README: all listed values are machine-learned estimates of what the stated method would give and should not be cited as calculations or measurements. Some random noise has been added.

Entry for the Ga-on-Si substitution at the junction of TaB2 and SiGe(110) (remark: an idealized interface): ML-estimated r2SCAN energy of segregation (dopant at the optimal interface site minus dopant in the semiconductor) = about -0.6 eV.
Evaluating the solute segregation energy (energy with the dopant at its preferred interface site less that with it in the semiconductor) for interstitial Zr at the plane of contact between Pd2Si (Fe2P type) and Ge(111) (remark: an idealized interface) with ML-estimated r2SCAN gives -2.7 eV.
In ML-estimated r2SCAN, the segregation energy associated with the S interstitial located at the Si(001)/amorphous B0.9Hf0.1O1.55 boundary (remark: an idealized interface; a learned potential made the glass) is -2.8 eV.
For a system consisting of Ta at an interstitial site at the junction of WSi2 (MoSi2 type) and Ge(001) (remark: an idealized interface), the ML-estimated r2SCAN segregation energy (best interface site versus semiconductor bulk, negative values favour pile-up) is -3.5 eV.
Based on ML-estimated r2SCAN, the segregation energy (negative when the best interface site is more stable than a site inside the semiconductor) for a single Te atom replacing Si located at the Si(110)/Al boundary (remark: an idealized interface) is estimated at -2.12 eV.
The segregation energy that ML-estimated r2SCAN assigns to substitutional S located at the Si(110)/VGe2 boundary (remark: an idealized interface) is -3.2 eV.
With exchange and correlation described by ML-estimated r2SCAN, the segregation energy (dopant energy at the best interface site minus that inside the semiconductor) for an extra Ti atom between lattice sites located at the Si(111)/PtIn2 (relaxed from COD 9009697) boundary (remark: an idealized interface) is -1.7 eV.
For the Mg/Si(001) heterointerface hosting the Bi_Si substitutional defect (remark: an idealized interface), the ML-estimated r2SCAN dopant segregation energy (positive if the dopant prefers the semiconductor interior to every interface site) is -1.20 eV.
For Cr3Si (A15) on SiGe(110) with an extra Al atom between lattice sites at the interface (remark: an idealized interface), the ML-estimated r2SCAN segregation energy per atom (most stable interface position minus a position inside the semiconductor) is about -3.00 eV.
The segregation energy (best interface site versus semiconductor bulk, negative values favour pile-up) obtained with ML-estimated r2SCAN for one Cu atom in an interstitial position at the plane of contact between V and Si(110) (remark: an idealized interface) is -1.6 eV.
Property: energy of segregation (dopant at the optimal interface site minus dopant in the semiconductor); system: P on the Si sublattice sitting between the Sn (white tin) film and the SiGe(110) surface (remark: an idealized interface); ML-estimated r2SCAN value: -0.81 eV.
The ML-estimated r2SCAN prediction for the dopant segregation energy (positive if the dopant prefers the semiconductor interior to every interface site) of substitutional Mg on the Si site where YGa6 meets SiGe(001) (remark: an idealized interface) is -1.43 eV.
Turning to the N_i defect at the amorphous Ga0.7La0.3O1.5/Si(001) interface (remark: an idealized interface; a learned potential made the glass), the ML-estimated r2SCAN interfacial dopant segregation energy amounts to about -0.89 eV.
Estimated interface segregation energy (referenced to the dopant inside the semiconductor, negative if the best interface site attracts it) for an interface between NiSi2 and Ge(111) containing the P-on-Ge substitution (remark: an idealized interface) (ML-estimated r2SCAN): -0.9 eV.
With the ML-estimated r2SCAN functional, the segregation energy (dopant energy at the best interface site minus that inside the semiconductor) for the alpha-FeSi2/Si(001) heterointerface hosting a substitutional Bi atom (remark: an idealized interface) works out to about -1.81 eV.
Q: What is the ML-estimated r2SCAN segregation energy (final minus initial energy as the dopant leaves the semiconductor interior for the best interface site) for H at an interstitial site at the boundary between Si(111) and a film of Zr5Si3 (Mn5Si3 type) (remark: an idealized interface)? A: -2.0 eV.
Next is the B-on-Si substitution at the interface that Si(001) forms with CuTe (remark: an idealized interface), where ML-estimated r2SCAN puts the segregation energy (dopant energy at the best interface site minus that inside the semiconductor) at -1.2 eV.
